Surrogate-model predictions

With ML-estimated HSE06, we obtain for one Cu atom in an interstitial position immediately neighbouring the F-on-O substitution in o-HfO2 in Pca21 a complex binding energy for total charge +3 of -0.3 eV.
Calculations on vanadium (V, which isn't a vacancy) on Si's site next to interstitial Li in 4H-SiC in P63mc with ML-estimated HSE06 yield an association energy (> 0 is attractive) for vanadium_Si[1-] + Li_i[1+] ⇌ (vanadium_Si-Li_i)[0] of 1.12 eV.